Surrogate-model predictions

crystal	method	remark	work of separation [J/m²]
tetragonal SnO(001) on top of orthorhombic CaTiO₃(010)	ML-estimated r2SCAN+rVV10	-	0.46
cubic K(100) on top of cubic Na(110)	ML-estimated r2SCAN+rVV10	-	0.28
tetragonal MnPt(001) on top of cubic Pt(111)	ML-estimated r2SCAN+rVV10	-	4.95
cubic SrTl(110) on top of hexagonal Ti(10-10)	ML-estimated r2SCAN+rVV10	-	2.12
cubic HfMo₂(111) on top of tetragonal CdAs₂(100)	ML-estimated r2SCAN+rVV10	this method failed a lab check: work of separation	3.34
interface between Ba(110) and rock salt-type NaCl(110)	ML-estimated r2SCAN+rVV10	this method failed a lab check: a work of adhesion's change between two substrates	0.48
hexagonal ZrB₂(11-20) on top of orthorhombic MoGe₂(101)	ML-estimated r2SCAN+rVV10	-	3.81
tetragonal PtS(110) on top of tetragonal CaCrO₄(110)	ML-estimated r2SCAN+rVV10	-	0.61
orthorhombic LaRh(010) on top of cubic NdS(100)	ML-estimated r2SCAN+rVV10	-	1.54
Pnma MoGe2(001) on Fd-3m LiGa(100)	ML-estimated r2SCAN+rVV10	-	2.47
Pnma Pd3B(001) on F-43m NbRuSb(110)	ML-estimated r2SCAN+rVV10	this method failed a lab check: work of separation	3
interface between Pt₃Sn(111) and antifluorite-type Li₂O(111)	ML-estimated r2SCAN+rVV10	this method failed a lab check: a work of adhesion's change between two substrates	0.72
tetragonal Zr₂Si(101) on top of cubic NiMnSb(100)	ML-estimated r2SCAN+rVV10	-	3.54
cubic HoMg(100) on top of cubic RbF(100)	ML-estimated r2SCAN+rVV10	this method failed a lab check: work of separation	1.02
tetragonal Si₃Ge(110) [diamond structure (100)] on top of cubic SiGe(110)	ML-estimated r2SCAN+rVV10	-	2.2
C2/m NbAs2(001) on P63/mmc MoSe2(0001)	ML-estimated r2SCAN+rVV10	this method failed a lab check: work of separation	0.93
cubic Pb(100) on top of W(100) [Pm-3n]	ML-estimated r2SCAN+rVV10	-	2.63
interface between Ce(111) and zircon-type YPO₄(100)	ML-estimated r2SCAN+rVV10	this method failed a lab check: a work of adhesion's change between two substrates	1.27
cubic RbI(110) on top of tetragonal CaZnF₄(112)	ML-estimated r2SCAN+rVV10	-	0.4
cubic MgAu(100) on top of orthorhombic Sr₃SiO(010)	ML-estimated r2SCAN+rVV10	this method failed a lab check: work of separation	1.23
trigonal TiTe₂(0001) on top of rhombohedral PtCoO₂(01-12)	ML-estimated r2SCAN+rVV10	-	0.67
C2/m Ni3Sn4(001) on F-43m NbRuSb(100)	ML-estimated r2SCAN+rVV10	this method failed a lab check: work of separation	2.31
P63/mmc Hf(10-11) on C2/c Ta6S(001)	ML-estimated r2SCAN+rVV10	-	4.46
interface between La(001) and rhombohedral MoB2-type MoB₂(01−12)	ML-estimated r2SCAN+rVV10	this method has passed no lab check, and failed one on pairs that react	3.07
Pm-3m LaMg(110) on Fm-3m Al(100)	ML-estimated r2SCAN+rVV10	-	2.12
P4/mmm CoPt(101) on I4/mmm Y2BiO2(101)	ML-estimated r2SCAN+rVV10	-	1.66
hexagonal Dy(0001) on top of tetragonal VNi₃(001)	ML-estimated r2SCAN+rVV10	-	3.97
cubic SrMg(100) on top of cubic ZnGa₂O₄(100)	ML-estimated r2SCAN+rVV10	this method failed a lab check: work of separation	3.42
tetragonal TaMoN(001) on top of cubic Ir(100)	ML-estimated r2SCAN+rVV10	-	3.34
cubic Al(111) on top of trigonal Ba₃MgNb₂O₉(0001)	ML-estimated r2SCAN+rVV10	this method failed a lab check: work of separation	1.27
hexagonal WC(11-20) on top of orthorhombic RuP₂(001)	ML-estimated r2SCAN+rVV10	this method failed a lab check: work of separation	4.42
orthorhombic PtSi(100) on top of cubic MgAu(111)	ML-estimated r2SCAN+rVV10	-	2.36